Estimates, from a fitted model

For each compound: ML-estimated highest optical phonon frequency [cm⁻¹]; ML-estimated thermal conductivity [W/(m K)]
LiAgCN is 2200 2.19
CH<sub>4</sub>P<sub>2</sub>O is 2700 2.51
SiCdAs<sub>6</sub>Te<sub>6</sub> is 330 0.61
Rb<sub>2</sub>Cu<sub>0.05</sub>Co<sub>0.95</sub>Br<sub>4</sub> is 230 0.77
K<sub>6</sub>Si<sub>2</sub>Ge<sub>3</sub>O<sub>13</sub> is 1000 1.76
Cs<sub>4</sub>CrAg<sub>2</sub>I<sub>6</sub>Cl<sub>3</sub> is 250 0.288
TlSi2HO6 is 2000 2.78
CaCl2O6 is 1100 2.21
SnSe<sub>0.98</sub>S<sub>0.02</sub> is 190 1.42
AgO<sub>2</sub> is 730 13.6
Sm<sub>2</sub>SnCoO<sub>6</sub> is 660 2.65
orthorhombic MnTl<sub>2</sub>GeS<sub>4</sub> (Pmn2<sub>1</sub>) is 410 0.72
iodine trifluoride is 600 1.14
RbTa<sub>9</sub>As<sub>7</sub>Pd is 290 4.23
FeTiO<sub>4</sub> is 770 5.2
RbPtF<sub>5</sub> is 620 1.07